ML-hybrid DFT (HSE06) predicts that SrCu2(AsO4)2 (space group P21/c, monoclinic) has an estimated bandgap energy of 4.1 eV.